# A fitted model's guesses (not simulated directly)

formula & space group & method & coefficient α of the SOC-induced valence-band spin splitting [eV Å] \\
\hline
MgBa2O3 & #164 & ML-r2SCAN + spin-orbit coupling & 0.000 \\
Si15H30I2Cl4O6 & P-1 & ML-r2SCAN + spin-orbit coupling & 0.000 \\
TaCuBaSe4 & #11 & ML-r2SCAN + spin-orbit coupling & 0.000 \\
C6H5ClN2O2 & #2 & ML-r2SCAN + spin-orbit coupling & 0.000 \\
TaC2O6 & P-1 & ML-r2SCAN + spin-orbit coupling & 0.000 \\
CuAl2SnO6 & C2/m & ML-r2SCAN + spin-orbit coupling & 0.000 \\
C9H14Te4NiS4 & P-1 & ML-r2SCAN + spin-orbit coupling & 0.000 \\
PtAc4LiO8 & #65 & ML-r2SCAN + spin-orbit coupling & 0.000 \\
Rb3Pb2P7O21 & P-1 & ML-r2SCAN + spin-orbit coupling & 0.000 \\
Sc2GeS4 & #12 & ML-r2SCAN + spin-orbit coupling & 0.000 \\
Rb8Na4Ta3NbSe16 & P-1 & ML-r2SCAN + spin-orbit coupling & 0.000 \\
CaH31C24I2N3O8 & #2 & ML-r2SCAN + spin-orbit coupling & 0.000 \\
C32H36Sb2O4S2 & #2 & ML-r2SCAN + spin-orbit coupling & 0.000 \\
C24H30As4O6P2 & #65 & ML-r2SCAN + spin-orbit coupling & 0.000 \\
Ca2GeCl6 & #162 & ML-r2SCAN + spin-orbit coupling & 0.000 \\
C6H14BrNO3Sr & #2 & ML-r2SCAN + spin-orbit coupling & 0.000 \\
SrRa2Sb2 & #36 & ML-r2SCAN + spin-orbit coupling & 0.285 \\
In4Mo3H14C13O23 & #81 & ML-r2SCAN + spin-orbit coupling & 0.072 \\
YLaO3 & P21/m & ML-r2SCAN + spin-orbit coupling & 0.000 \\
(C2H10N2)Cl2 & #12 & ML-r2SCAN + spin-orbit coupling & 0.000 \\
WInO4 & #164 & ML-r2SCAN + spin-orbit coupling & 0.000 \\
AlZnNOF6 & #62 & ML-r2SCAN + spin-orbit coupling & 0.000 \\
Ag2ScInS4 & P2/m & ML-r2SCAN + spin-orbit coupling & 0.000 \\
WCr2Sr3O12 & #141 & ML-r2SCAN + spin-orbit coupling & 0.000 \\